Wherever a method is named below, the value is a machine-learned estimate of what it would give, not a calculation or measurement. Some random noise has been added.

Here the pair dissociation energy (energy needed to split the neutral pair into isolated neutral defects) for the nearest-neighbour configuration of the As_Al substitutional defect and Ru substituting for Al in LaAlO3 is given by estimated HSE06 as about 1.3 eV.
System: Li at a site normally held by Ti with the Pd_i defect as its nearest neighbour in TiO2 (I41/amd); functional: estimated HSE06; binding energy (cost of moving the two defects far apart, all species neutral): 4.31 eV.
The estimated HSE06 defect-pair binding energy for bulk 2H-WS2 containing N at an interstitial site and Sn on the W sublattice as nearest neighbours (remark: all defects neutral) is about 0.1 eV.
Going by estimated HSE06, the neutral binding energy (referenced to the two isolated neutral defects, positive if pairing is favoured) for a pair of adjacent defects in β-Ga2O3 comprising substitutional Bi on the O site and substitutional F on the O site should be 1.3 eV.
If you need the binding energy (cost of moving the two defects far apart, all species neutral) for a defect pair in anatase TiO2 with the Sc interstitial next to the Cr_i defect, estimated HSE06 gives about -0.10 eV.
Estimated HSE06 | an extra Pt atom on the monolayer next to one Si atom in place of a host S atom in monolayer MoS2 | neutral complex binding energy | 3.0 eV
The estimated HSE06 binding energy (neutral pair relative to its separate neutral parts, positive if bound) for a single W vacancy with the Hf-on-W substitution as its nearest neighbour in bulk 2H-WSe2 is about 0.2 eV.
For monolayer WSe2 with an added H atom on top of the layer sitting right next to Hf on the W sublattice, the estimated HSE06 association energy (energy released on pairing, with all species neutral) is 2.3 eV.
Applied to one Bi atom in place of a host O atom and the F-on-O substitution in adjacent positions in the Al2O3 (C2/m) lattice, estimated HSE06 gives the pair stabilization energy (energy saved by combining two neutral defects into a neutral complex) as about 2.8 eV.
For an extra Cl atom on the monolayer as a nearest neighbour of the Sb_S substitutional defect in monolayer MoS2, the binding energy (energy released when two neutral defects form a neutral pair) at the estimated HSE06 level of theory is 1.1 eV.
